Machine-learning estimates, not calculations

According to ML-predicted DFT (r2SCAN), Cl diffusing interstitially in diamond-cubic Si (-1 charge state) has a migration barrier of 1.1 eV.